Surrogate-model predictions

formula; space group; case; functional; remark; result
polar orthorhombic HfO2; -; extra Ni atom between lattice sites with one Li atom in an interstitial position as its nearest neighbour; ML-predicted HSE06; shallow levels aren't counted; (+4/+3) level measured from the valence band maximum 0.88 eV
hexagonal La2O3; P-3m1; S substituting for O in the first coordination shell of K at an interstitial site; estimated HSE06; shallow levels aren't counted; +1/-1 charge-state transition energy above the VBM 5.05 eV
InGaZnO4; P2/m; N substituting for O immediately neighbouring Si substituting for Zn, an ordered alloy; ML-predicted HSE06; -; energy released by the reaction N_O(0) + Si_Zn(+2) → N_O–Si_Zn(+2) -0.03 eV
zinc-blende CdTe; F-43m; Li interstitial and the Nb_Cd substitutional defect side by side; estimated HSE06; -; neutral complex dissociation energy 0.09 eV
silicon; -; C(i) carrying total charge -2; estimated r2SCAN; -; hopping barrier for long-range diffusion 0.67 eV
fluorite CeO2; -; one Cu atom in an interstitial position as a nearest neighbour of C occupying one O site; ML-estimated HSE06; -; complex binding energy, C_O(+6) + Cu_i(+1) → C_O–Cu_i(+7) -0.11 eV
C; -; Pt atom at an interstitial site [+2], diamond-cubic; ML-estimated r2SCAN; -; migration barrier 4.21 eV
zinc-blende gallium antimonide; F-43m; migration of the vanadium interstitial, singly positive; ML-predicted HSE; -; migration barrier 0.94 eV
SiC; F-43m; diffusing Fe interstitials, q = +3, 3C; ML-estimated HSE06; -; migration barrier 3 eV
sapphire (Al2O3); -; Ti_Al-Li_i complex; ML-HSE06; -; binding energy (positive if they attract) (Fermi level at mid-gap) 0.1 eV
α-quartz SiO2; -; V_O-Cu_i complex; ML-HSE06; -; binding energy (positive if they attract) (between neutral defects) 1.78 eV
CaF2; Fm-3m; Mo-on-Ca substitution next to Mo on the Ca sublattice; estimated HSE06; shallow levels aren't counted; location of ε(+3/+2) above the valence band edge 3.73 eV
monoclinic Ga2O3; -; complex of an extra, interstitial C atom and an extra, interstitial Cu atom; estimated HSE06; -; complex binding energy, C_i(0) + Cu_i(+1) → C_i–Cu_i(+1) 0.66 eV
α-quartz GeO2; -; first-neighbour pair formed by the Si-on-Ge substitution and one Ni atom in place of a host Ge atom; ML-HSE06; -; binding energy when E_F lies at mid-gap 0.16 eV
2H-MoS2; -; Mg_Mo-N_i complex; surrogate HSE06; shallow levels aren't counted; +1/0 level, VBM-referenced 0.09 eV
h-BN; P63/mmc; 1NN complex of an extra Co atom between lattice sites with a single Ga atom replacing B; estimated HSE06; shallow levels aren't counted; +2/+1 level, VBM-referenced 1.17 eV
tetragonal SrTiO3; I4/mcm; Ta at a site normally held by Ti with a single Ge atom replacing Sr as its nearest neighbour; surrogate HSE06; shallow levels aren't counted; location of ε(+1/-1) above the valence band edge 3.3 eV
wurtzite AlN; P63mc; Fe on Al's site next to interstitial Li; estimated HSE06; -; defect-pair binding energy for Fe_Al(-1) + Li_i(+1) + e⁻ → Fe_Al–Li_i(-1) 1.16 eV
zinc-blende GaP; F-43m; substitutional Cl on the P sublattice next to Si in place of one Ga atom; ML-predicted HSE06; -; neutral complex dissociation energy 0.45 eV
HfZrO4; Pc; interstitial Fe next to interstitial H, an ordered alloy; ML-estimated HSE06; -; binding energy (positive if they attract) (Fe_i(0) + H_i(+1) → Fe_i–H_i(+1)) 0.25 eV
WS2; P63/mmc; interstitially diffusing Zr [+2], bulk 2H; estimated HSE06; -; migration enthalpy 1.74 eV
anatase TiO2; -; first-neighbour pair formed by Mn occupying one Ti site and a single Ni interstitial; ML-estimated HSE06; shallow levels aren't counted; ε(+3/+2) above the valence band maximum 1.12 eV
Rh; Fm-3m; Cr migration by the vacancy mechanism, fcc, on Rh's site, paired with a vacancy of Rh; ML-estimated r2SCAN; -; kinetic barrier to long-range diffusion 1.7 eV
sphalerite ZnSe; -; Cl on Se's site next to interstitial C; ML-HSE06; -; defect-pair binding energy for Cl_Se(+1) + C_i(0) → Cl_Se–C_i(+1) 0.44 eV